Machine-learning estimates, not calculations

1. monoclinic HfO2 (space group P21/c), Se on the O site beside a Cd atom occupying a Hf site: surrogate HSE06 (remark: shallow levels aren't counted) ε(+6/+4) − E_V 0.28 eV